Ca2YMoO5N (Cmc2_1, no. 36) by ML-r²SCAN → electronic part of the relative permittivity (εel) 3.7
Li2CoO3 (C2/m) by ML-HSE → electronic part of the relative permittivity (εel) 5.6
SrGa2As2 (P2/m) by ML-r²SCAN → electronic part of the relative permittivity (εel) 12
Ho2SiO4Se (P2_12_12_1, no. 19) by ML-r²SCAN → r2SCAN electronic dielectric constant 4.6
La2Y2O5(O2) (C2/m, no. 12) by ML-r²SCAN → electronic part of the relative permittivity (εel) 3.7
PtAlTaO6 (P4_2nm, no. 102) by ML-r²SCAN → electronic part of the relative permittivity (εel) 5.7
Cs3AcV3SbO13 (P21/c) by ML-HSE → electronic part of the relative permittivity (εel) 3.1
LiGaHf2O6 (Cm) by ML-r²SCAN → r2SCAN electronic dielectric constant 3.8
SrCe4O9 (Pmmn, no. 59) by ML-r²SCAN → electronic part of the relative permittivity (εel) 5.6
KAl2SbO6 (P2/m, no. 10) by ML-r²SCAN → electronic part of the relative permittivity (εel) 2.8
BaSrYTaO6 (P2_1, no. 4) by ML-HSE → electronic part of the relative permittivity (εel) 3.9
Mn(SO2)2(SrF6)2 (Fdd2) by ML-r2SCAN+U and HSE06 → electronic part of the relative permittivity (εel) 2.0
La3Ga5O12 (Ia-3d, no. 230) by ML-HSE06, on the structure from r2SCAN → ion-clamped dielectric constant from the HSE06 hybrid functional 3.8
Zn2SnSiP4 (I-4) by ML-HSE → electronic part of the relative permittivity (εel) 9
TbGaSiO5 (P-1, no. 2) by ML-r²SCAN → electronic part of the relative permittivity (εel) 3.5
CsNaO (Pnma, no. 62) by ML-r²SCAN → electronic part of the relative permittivity (εel) 3.6
ordered Ba0.5Ca0.5Si2O2N2 (P2_1/c, no. 14) by ML-r²SCAN → electronic part of the relative permittivity (εel) 3.4
CoClF5 (P-1, no. 2) by ML-PBE0 → electronic part of the relative permittivity (εel) 2.4
Mg4MnO5 (I4/m, no. 87) by ML-HSE → electronic part of the relative permittivity (εel) 3.3
Na2V4O11 (C2/m, no. 12) by ML-r²SCAN → electronic part of the relative permittivity (εel) 4.8
SrHfGe2O7 (C2) by ML-HSE06, on the structure from r2SCANh → ion-clamped dielectric constant from the HSE06 hybrid functional 3.2
KNa2H19C16O8 (P-1, no. 2) by ML-r2SCAN and r2SCAN+rVV10 → electronic part of the relative permittivity (εel) 2.5
RbZnBrCl2 (Pnma, no. 62) by ML-r²SCAN → r2SCAN electronic dielectric constant 2.7
SnHAsO4 (P2_1/c, no. 14) by ML-HSE → electronic part of the relative permittivity (εel) 3.5